Surrogate-model predictions

Hf3Si2(110)/Ta5Si3(101) junction by ML-predicted r2SCAN+rVV10 => work per unit area to separate the interface into two free surfaces 4.54 J/m²